Estimated by a model fitted to DFT

Task: estimate the ML-r2SCAN+rVV10 result for cubic scandium dodecaboride (100) deposited on hexagonal Ta₂GaC(0001).
Answer: work of separation 4.92 J/m²

Task: estimate the ML-r2SCAN+rVV10 result for tetragonal TaMoN(001) deposited on fcc cobalt(100).
Answer: work of separation 2.59 J/m²

Q: What does ML-r2SCAN+rVV10 give for cubic strontium zirconate (110) deposited on monoclinic gallium oxide (100)?
A: The work of separation is 1.12 J/m².

Task: estimate the ML-r2SCAN+rVV10 result for cubic LaRu₂(111) deposited on cubic ScPt₃(100).
Answer: work of separation 3.43 J/m²

Q: What does ML-r2SCAN+rVV10 give for tetragonal yttrium tetraboride (100) deposited on 1T-PdTe₂(0001)?
A: The work of separation is 1.99 J/m².

Q: What does ML-r2SCAN+rVV10 give for the interface between CuPd(110) and O-terminated delafossite-type PtCoO₂(0001) (remark: this method has passed no lab check, and failed one on pairs that react)?
A: The work of separation is 2.84 J/m².

Task: estimate the ML-r2SCAN+rVV10 result for antiperovskite Ti₃InN(100) deposited on orthorhombic GaO₂H(100) (remark: this method failed a lab check: work of separation).
Answer: work of separation 1.53 J/m²

Task: estimate the ML-r2SCAN+rVV10 result for WC-type molybdenum phosphide (101̄0) deposited on rhombohedral sodium bifluoride (011̄2) (remark: this method failed a lab check: work of separation).
Answer: work of separation 0.19 J/m²

Q: What does ML-r2SCAN+rVV10 give for P63/mmc NbSe2(0001) on Pnma SrRuO3(010)?
A: The work of separation is 0.98 J/m².

Task: estimate the ML-r2SCAN+rVV10 result for hexagonal tungsten mononitride (101̄0) deposited on tantalum nitride (101̄1) [P6̄2m].
Answer: work of separation 2.34 J/m²

Task: estimate the ML-r2SCAN+rVV10 result for P63/mmc Ti2AlC(0001) on I4/mcm Zr2Ni(101).
Answer: work of separation 3.67 J/m²

Q: What does ML-r2SCAN+rVV10 give for half-Heusler NdPdBi(110) deposited on cubic cadmium fluoride (110)?
A: The work of separation is 1.8 J/m².

Task: estimate the ML-r2SCAN+rVV10 result for cubic barium sulfide (100) deposited on chalcopyrite CuBS₂(101).
Answer: work of separation 0.97 J/m²

Q: What does ML-r2SCAN+rVV10 give for hexagonal ZrNi₃(0001) deposited on orthorhombic InSbS₃(001) (remark: this method failed a lab check: work of separation)?
A: The work of separation is 2.28 J/m².

Task: estimate the ML-r2SCAN+rVV10 result for the interface between iron(110) and aluminium diboride-type scandium diboride (101̄1) (remark: this method has passed no lab check, and failed one on pairs that react).
Answer: work of separation 4.17 J/m²

Task: estimate the ML-r2SCAN+rVV10 result for hexagonal Pt₂Si₃(101̄0) deposited on cubic strontium titanate (100) (remark: this method failed a lab check: work of separation).
Answer: work of separation 1.47 J/m²